ML estimates for known or invented materials (not calculations)

| Compound | Space group | System | Method | Remark | Result |
|---|---|---|---|---|---|
| LaCu2 in contact with SiGe(100) | - | - | ML-r²SCAN with HSE06 band edges | this method failed a lab check | ΦBn 0.37 eV |
| Si0.71875Ge0.28125/Al0.625Ga0.375As heterojunction grown on Ge(001) | - | - | ML-HSE06 with spin–orbit coupling | this method failed a lab check | barrier height for electrons going from Si0.71875Ge0.28125 to Al0.625Ga0.375As 0.66 eV |
| glassy Te0.88Ba0.12O1.88 | - | - | ML-r²SCAN | a learned potential made the glass | zero-frequency dielectric constant 22.3 |
| ZnNiZr4 | P4/mmm, No. 123 | - | ML-r²SCAN | - | shear modulus μ 44.6 GPa |
| glassy Ge0.22As0.46Te0.32 | - | - | ML-r²SCAN+rVV10 | a learned potential made the glass | dens. 5.16 g/cm³ |
| monolayer GaS on CoSi2(111) | - | - | ML-r²SCAN+rVV10 | - | work per unit area to rigidly separate the interface 0.30 J m⁻² |
| Li4Mg4La3AuIn4 | P-43m | (111) surface | ML-GGA-PBEsol | - | surface energy σ 0.90 J m⁻² |
| GaPd2Y5 | I4/mcm, No. 140 | (103) face | ML-r²SCAN | - | work function 3.13 eV |
| monolayer PdSe2 on HfN(100) | - | - | ML-r²SCAN+rVV10 with HSE06 band edges | this method failed a lab check | ΦBn 1.00 eV |
| Sn4Pd3Pt3O | Pnma | - | ML-r²SCAN | - | ρ(300 K) 33.3 μΩ-cm |
| SrSn0.75Ti0.25O3/SrZr0.25Ti0.75O3 heterojunction grown on NdGaO3(001) | - | - | an ML model of a dielectric-dependent hybrid with spin–orbit coupling | this method failed a lab check | barrier height for holes going from SrSn0.75Ti0.25O3 to SrZr0.25Ti0.75O3 -0.41 eV |
| ScAs(100) [Fm-3m]/MgGeAs2(100) [I-42d] Schottky contact | - | - | ML-r²SCAN+rVV10 with HSE06 band edges | this method failed a lab check | ΦBn 1.06 eV |
| glassy Ga0.15Te0.05S0.8 | - | - | an ML model of a learned potential | - | dens. 2.65 g/cm³ |
| Pd2BaSbAs | I4/mmm, No. 139 | - | ML-r²SCAN | - | estimated bandgap energy 0.00 eV |
| Ag2BiAlO4 | P-3m1 | (10-10) surface, from the bulk band edges | ML-HSE | - | valence band maximum below the vacuum level 5.48 eV |
| Ru3LaSi2 | P6/mmm, No. 191 | (0001) face | ML-r²SCAN+rVV10 | - | surface energy σ 2.42 J m⁻² |